In place of calculations or measurements, all entries below give a machine-learned model's estimate of what the named method would yield. Some random noise has been added.

Modelling substitutional Te at the interface between IrSi (MnP type) and Si(110) (remark: an idealized interface) with surrogate r2SCAN, one finds that the solute segregation energy (energy with the dopant at its preferred interface site less that with it in the semiconductor) is about -1.77 eV.
Result for a single Al atom replacing Si at the interface that Si(111) forms with Yb3Ge5 (remark: an idealized interface), surrogate r2SCAN level, dopant segregation energy: -0.8 eV.
Note that the surrogate r2SCAN interface segregation energy (referenced to the dopant inside the semiconductor, negative if the best interface site attracts it) for the WGe2/Si(110) interface with an interstitial Pd atom (remark: an idealized interface) is -1.6 eV.
In the surrogate r2SCAN description of an interstitial Zr atom at the Ge(111) face beneath a layer of TaGe2 (remark: an idealized interface), the interfacial dopant segregation energy is -3.1 eV.
The surrogate r2SCAN segregation energy (dopant energy at the best interface site minus that inside the semiconductor) for Zn at an interstitial site where YGa2 meets SiGe(001) (remark: an idealized interface) is about -1.1 eV.
Question: For the H interstitial in the interfacial region of Gd3Si5/Ge(111) (remark: an idealized interface), what is the dopant segregation energy (positive if the dopant prefers the semiconductor interior to every interface site) in surrogate r2SCAN? Answer: -1.9 eV.
At the surrogate r2SCAN level, the dopant segregation energy for substitutional B on the Si site at the interface between Ti3Cu4 (relaxed from COD 1525233) and Si(110) (remark: an idealized interface) is -1.5 eV.
When the Be-on-Si substitution at the interface of PdCu3 on SiGe(110) (remark: an idealized interface) is treated with surrogate r2SCAN, the interfacial segregation energy (energy at the preferred interface site, taking the semiconductor interior as zero) is -1.09 eV.
The surrogate r2SCAN result for the minimum segregation energy (interface minus semiconductor interior, at the most favourable site) of a single Al interstitial placed at the W-on-Ge(111) interface (remark: an idealized interface) is about -2.8 eV.
According to surrogate r2SCAN, the segregation energy per dopant atom for an interstitial Ag atom at the buried interface of Tl-covered SiGe(110) (remark: an idealized interface) equals about -2.46 eV.
Evaluating the segregation energy (final minus initial energy as the dopant leaves the semiconductor interior for the best interface site) for one Be atom in place of a host Si atom where amorphous ScTaO4 meets SiGe(001) (remark: an idealized interface; a learned potential made the glass) with surrogate r2SCAN gives about -1.22 eV.
For the segregation energy (minimum dopant energy over interface sites minus its energy within the semiconductor) for substitutional In at the buried interface of amorphous Zr0.7La0.3O1.85-covered Si(001) (remark: an idealized interface; a learned potential made the glass), the surrogate r2SCAN value is about -0.5 eV.
Surrogate r2SCAN predicts the interfacial segregation energy (energy at the preferred interface site, taking the semiconductor interior as zero) for a single Ga atom replacing Si at the junction of ScSi (CrB type) and Si(111) (remark: an idealized interface) to be about -1.1 eV.
